# Values estimated by a neural network for materials that may not exist (not simulated directly)

| Crystal | Symmetry | Case | Method | Remark | Result |
|---|---|---|---|---|---|
| NaSr4SiS4 | Ccce | - | ML-DFT-r2SCAN | - | average electron effective mass 0.56 m_0 |
| Si6S11 | P-31m | - | ML-DFT-r2SCAN | - | bulk elastic modulus 17.0 GPa |
| CoGa3(BO3)4 | R-3 | - | ML-DFT-HSE06 | - | predicted band gap 4.41 eV |
| 84.4CaO–15.6Li2O glass (mol%) | - | - | ML-r2SCAN+rVV10 | a learned potential made the glass | modulus of elasticity 68 GPa |
| Pt6SnTe2 | I4mm | - | ML-DFT-r2SCAN | - | plasma frequency 3.05 eV |
| junction between La0.5Y0.5ScO3 and NaNbO3, strained to LaAl0.75Ga0.25O3 (001) | - | - | an ML model of a dielectric-dependent hybrid + SOC | this method failed a lab check | valence-band offset (La0.5Y0.5ScO3 minus NaNbO3) 0.27 eV |
| Sr3GdSb3(010) surface | Cc | from the bulk band edges | ML-DFT-HSE06 | - | ionization potential (IP) 3.79 eV |
| SrZrSi2O7 | P21/c | - | ML-DFT-HSE06 | - | predicted band gap 6.73 eV |
| Mg3CuAu | Cmcm | - | ML-DFT-r2SCAN | - | predicted band gap 0.00 eV |
| Sr3ScCrO6 | R-3c | Cr and Sc on each other's sites, charge: 0 | ML-r2SCAN+U | - | formation energy of a close antisite pair 1.63 eV |
| Cs2HfI6 | P-3m1 | (0001) surface | ML-DFT-r2SCAN | - | ionization potential (IP) 5.91 eV |
| film of Nb (110) on PtSi (111) | - | - | ML-r2SCAN+rVV10 | this method failed a lab check | W_sep 3.96 J m-2 |
| film of Tl (0001) on HfC (110) | - | - | ML-r2SCAN+rVV10 | this method failed a lab check | W_sep 2.09 J m-2 |
| SrLaCuTe3 | Pnma | - | ML-r2SCAN+rVV10 | - | average electron effective mass 0.62 m_0 |
| SrCa2Mg2 | P21/m | - | ML-DFT-r2SCAN | - | predicted band gap 0.00 eV |
| Ca3Tl2Te3Br2O11 | Amm2 | - | ML-DFT-r2SCAN | - | r2SCAN-calculated ε_inf 4.01 |
| CsLiInBr3 | P21/m | - | ML-DFT-HSE06 | - | predicted band gap 3.71 eV |
| Si2Bi6Te3Se9F40 | C2/c | - | ML-DFT-HSE06 | - | predicted band gap 2.99 eV |
| La6CdW2O13Cl5(100) surface | P-1 | - | ML-r2SCAN+rVV10 | - | ionization potential (IP) 4.14 eV |
| amorphous Sr42Ca36Si19Mg3 oxide | - | - | ML-DFT-r2SCAN | a learned potential made the glass | predicted band gap including tail states 3.47 eV |
| Ca2LaPt3 | Cmmm | - | ML-DFT-r2SCAN | - | plasma frequency 4.79 eV |
| Mn3V6ZnCr2Ru12 | P1 | - | ML-DFT-r2SCAN | - | predicted band gap 0.00 eV |
| MnZr4S8 | F-43m | - | ML-DFT-HSE06 | - | predicted band gap 0.00 eV |
| CsBaNaI4(01-15) surface | R-3 | - | ML-DFT-r2SCAN | - | surface energy 0.13 J m-2 |
| Si0.6Al0.25Ca0.15O1.502N0.149 glass | - | - | ML-r2SCAN+rVV10 | a learned potential made the glass | modulus of elasticity 88 GPa |
| CaZn6Pt2 | P4mm | - | ML-DFT-r2SCAN | - | bulk elastic modulus 97 GPa |
| Mg2BeTe3O12 | Pbcn | - | ML-DFT-HSE06 | - | predicted band gap 3.60 eV |
| junction between InAlP (In content 81.25%) and InAlAs (In content 25%), strained to GaAs (001) | - | - | ML-HSE06 + SOC | this method failed a lab check | conduction-band offset (In0.25Al0.75As minus In0.8125Al0.1875P) 0.09 eV |
| Ni alloyed with Mg (T = 450 K) | - | - | ML-DFT-r2SCAN | - | ΔG_seg (bulk → GB) -0.59 eV |
| LuScSe2I2 | P21/m | - | ML-DFT-HSE06 | - | predicted band gap 2.31 eV |
| Ba2Sr4Ca9La4Ir | I4/mmm | neutral point defect V_Ir, Ir-rich regime | ML-DFT-r2SCAN | - | defect formation enthalpy ΔH_f 1.92 eV |
| Re | P63/mmc | dilute Ir solute | ML-DFT-r2SCAN | - | enthalpy of dissolution of the solute from its elemental form -0.68 eV |